# Neural-network predictions for real and hypothetical materials (not first-principles results)

ML-r²SCAN run on triclinic intermetallic Zr15Bi16 (space group P-1), (100)-oriented surface finished: work function = 4.06 eV
ML-r²SCAN run on orthorhombic Li3BaCaPN4 (space group Fmm2), (111)-oriented surface finished: surface energy = 0.79 J/m²
ML-r²SCAN run on triclinic Ag2VO2(AsO4) (space group P-1), (011)-oriented surface finished: ionization energy = 6.70 eV
ML-GGA-PBEsol run on hexagonal TaO (tantalum oxide) (space group P63/mmc) finished: phonon-limited resistivity at 300 K = 19.7 μΩ cm